Rough figures, taken from calculations and perturbed at random.

The approximate HSE06 prediction for the binding energy (positive if they attract) (between neutral defects) of an O interstitial defect neighboring an O-on-N substitution (O$_\text{i}$–O$_\text{N}$) in β-silicon nitride (remark: the host may rearrange around O_N(0)) is 3.7 eV.
The approximate HSE06 data give the binding energy (positive if they attract) (between neutral defects) for a H interstitial defect neighboring a F-on-O substitution (H$_\text{i}$–F$_\text{O}$) in baddeleyite (zirconia) as about 2.60 eV.
Applied to a Si-on-Ga substitution neighboring a Si-on-Ga substitution (Si$_\text{Ga}$–Si$_\text{Ga}$) in wurtzite gallium nitride (P6$_{3}$mc, no. 186), approximate HSE06 gives the binding energy (positive if they attract) (between neutral defects) as -0.2 eV.
What does approximate HSE06 give for the binding energy (positive if they attract) (between neutral defects) of a Si-on-Hf substitution neighboring an Al-on-Hf substitution (Si$_\text{Hf}$–Al$_\text{Hf}$) in monoclinic hafnium oxide? 0.78 eV.
Applied to F on O's site next to Y on La's site in hexagonal La2O3 (P-3m1) (remark: a level of F_O(0) may be missing), approximate HSE06 gives the binding energy (positive if they attract) (between neutral defects) as about 0.2 eV.
When a H interstitial defect neighboring a N-site vacancy (H$_\text{i}$–V$_\text{N}$) in β-silicon nitride (remark: the host may rearrange around v_N–H_i(0)) is treated with approximate HSE06, the binding energy (positive if they attract) (between neutral defects) is about 3.19 eV.
Approximate HSE06 puts the binding energy (positive if they attract) (between neutral defects) for a Ga-on-Al substitution neighboring a Ga-on-Al substitution (Ga$_\text{Al}$–Ga$_\text{Al}$) in theta-alumina at 0.75 eV.
At the approximate HSE06 level, the binding energy (positive if they attract) (between neutral defects) for a Mg-on-In substitution neighboring a Be-on-In substitution (Mg$_\text{In}$–Be$_\text{In}$) in zinc blende indium phosphide is about 0.2 eV.
Approximate HSE06 | a Si-on-Ga substitution neighboring a P-on-N substitution (Si$_\text{Ga}$–P$_\text{N}$) in wurtzite gallium nitride | binding energy (positive if they attract) (between neutral defects) | -0.10 eV
With approximate HSE06, the binding energy (positive if they attract) (between neutral defects) for a Ge-on-Al substitution neighboring a B-on-Al substitution (Ge$_\text{Al}$–B$_\text{Al}$) in wurtzite aluminum nitride is about 0.74 eV.
In this work, the binding energy (positive if they attract) (between neutral defects) for F on O's site next to N on O's site in monoclinic ZrO2 (P21/c) at the approximate HSE06 level is 3.63 eV.
